In place of calculations or measurements, all entries below give a machine-learned model's estimate of what the named method would yield. Some random noise has been added.

Our ML-r²SCAN estimate of the work of separation after relaxation for the Sn(100)/Al2O3(100) (β-gallia structure) interface after the addition of C at 7.2 atoms per nm² (remark: not checked against measurements) is about 0.1 J/m^2.
Method: ML-HSE; property: capture energy (drop in energy on adding one neutral interstitial to the neutral cluster); structure: an interstitial W atom attached to the Be3V complex in Si; value: 2.0 eV.
Going by ML-r²SCAN, the segregation energy (dopant energy at the best interface site minus that inside the semiconductor) for Ga at a site normally held by Si at the interface of In on Si(111) (remark: an idealized interface) should be -0.4 eV.
Applied to the Ru interstitial at the junction of YPb2 and Si(001) (remark: an idealized interface), ML-r²SCAN gives the segregation energy per atom (most stable interface position minus a position inside the semiconductor) as -2.1 eV.
Result for S substituting for Si at the interface that SiGe(110) forms with Sc (remark: an idealized interface), ML-r²SCAN level, bulk-to-interface segregation energy: about -3.6 eV.
For the Sc interstitial placed at the Bi-on-SiGe(001) interface (remark: an idealized interface), ML-r²SCAN gives the dopant segregation energy as -2.2 eV.
In the ML-HSE description of a pair of adjacent defects in 1L-MoSe2 comprising one Cu atom in place of a host Mo atom and the Mn-on-Mo substitution, the neutral-pair binding energy is 1.1 eV.
